Neural-network predictions for materials that may not exist:

With ML-r²SCAN, we obtain for LaV₄Al₈ (No. 139) a ρ0λ product of 40 ×10⁻¹⁶ Ω m².
Calculations on Ca2Au3As (Fmmm) with ML-r²SCAN yield a ρ0λ product of 27 ×10⁻¹⁶ Ω m².
Calculations on Y₂Co₃ZnSi₄ (No. 115) with ML-r²SCAN yield a ρ0λ product of 16 ×10⁻¹⁶ Ω m².
With ML-r²SCAN, we obtain for Sc₆Ge₃SeS₂ (No. 12) a ρ0λ product of 41 ×10⁻¹⁶ Ω m².
Calculations on Zn₈Bi₂SbAu₂ (No. 155) with ML-r²SCAN yield a ρ0λ product of 20 ×10⁻¹⁶ Ω m².
With ML-r²SCAN, we obtain for La₂Cu₃Cr₅ (No. 115) a ρ0λ product of 30 ×10⁻¹⁶ Ω m².
With ML-r²SCAN, we obtain for USc₂Pt₂In₃ (No. 38) a ρ0λ product of 21 ×10⁻¹⁶ Ω m².
Calculations on Yb₅ZnGa₂ (No. 55) with ML-r²SCAN yield a ρ0λ product of 32 ×10⁻¹⁶ Ω m².
Calculations on Al5FeIr6 (Immm) with ML-r²SCAN yield a ρ0λ product of 29 ×10⁻¹⁶ Ω m².
Calculations on Sc₅Ag₄Au (No. 123) with ML-r²SCAN yield a ρ0λ product of 11 ×10⁻¹⁶ Ω m².
With ML-r²SCAN, we obtain for Au₇InGe₂ (No. 139) a ρ0λ product of 12 ×10⁻¹⁶ Ω m².
With ML-r²SCAN, we obtain for TaMoN (No. 156) a ρ0λ product of 11 ×10⁻¹⁶ Ω m².
Calculations on YRu₄B₁₂ (No. 204) with ML-r²SCAN yield a ρ0λ product of 24 ×10⁻¹⁶ Ω m².
With ML-r²SCAN, we obtain for HfLiNi₂Ge₄ (No. 99) a ρ0λ product of 15 ×10⁻¹⁶ Ω m².
Calculations on Y3In3IrRuZn (P-6) with ML-r²SCAN yield a ρ0λ product of 19 ×10⁻¹⁶ Ω m².
Calculations on Y₆BiPt₂S₃ (No. 12) with ML-r2SCAN+rVV10 yield a ρ0λ product of 31 ×10⁻¹⁶ Ω m².
With ML-r²SCAN, we obtain for Na2FeTe3O12 (R-3m) a ρ0λ product of 76 ×10⁻¹⁶ Ω m².
With ML-r²SCAN, we obtain for Nb6RuAu (Pm-3) a ρ0λ product of 16 ×10⁻¹⁶ Ω m².
Calculations on Ag₂BeBiP₄ (No. 82) with ML-r²SCAN yield a ρ0λ product of 26 ×10⁻¹⁶ Ω m².
Calculations on NbFeIrAl (No. 216) with ML-r²SCAN yield a ρ0λ product of 26 ×10⁻¹⁶ Ω m².
With ML-r²SCAN, we obtain for Fe₅Pt₂ (No. 139) a ρ0λ product of 10 ×10⁻¹⁶ Ω m².
Calculations on Y₆CuBr₁₀ (No. 2) with ML-r2SCAN+rVV10 yield a ρ0λ product of 64 ×10⁻¹⁶ Ω m².
With ML-r²SCAN, we obtain for LuTiNb₂C₂S₂ (No. 156) a ρ0λ product of 19 ×10⁻¹⁶ Ω m².
With ML-r²SCAN, we obtain for Ta₃Ni₄Pt₂ (No. 71) a ρ0λ product of 13 ×10⁻¹⁶ Ω m².